Surrogate-model predictions for possibly hypothetical materials (not first-principles results).

Crystal; Symmetry; System; Theory; Remark; Result
orthorhombic Ba2Ru3Ca5; Ibam, orthorhombic; -; ML-r²SCAN; -; resistivity–mean free path product along the worst axis 62 ×10⁻¹⁶ Ω m²
hexagonal BaO; P6_3/mmc, hexagonal; substitutional C impurity at the O site (C_O); ML-HSE; further charges may be stable; donor ionization energy (+1/0) 1.75 eV
triclinic Cs4U3Te3O20; P-1, triclinic; -; ML-r²SCAN; -; second-order elastic constant C33 84 GPa
monoclinic YSn2TeSe2; Cm, monoclinic; -; ML-r²SCAN+rVV10; -; interband part of Im ε(ω) at a photon energy of 5 eV 7.87
rhombohedral CoC2S2O6F6; R-3, rhombohedral; -; ML-HSE06+D3; -; magnetic moment per atom 0.194 μ_B/atom
Ni(001)/B2O3(01−11) (trigonal boria structure); -; -; ML-r²SCAN+rVV10; -; film–substrate separation 1.89 angstrom
RhZrSe4; C2/m; -; ML-r²SCAN+rVV10; -; interband part of Im ε(ω) at a photon energy of 0.75 eV 8.3
orthorhombic Zr2CuSb; Amm2, orthorhombic; -; ML-r²SCAN; -; reflectance at a wavelength of 550 nm 44.4 %